Machine-learning estimates, not calculations

compound; space group; system; theory; binding energy (positive if they attract) (B_Hf(0) + O_i(0) → B_Hf–O_i(0)) [eV]
monoclinic HfO2; P21/c; B on Hf's site next to interstitial O; estimated HSE06; 1.45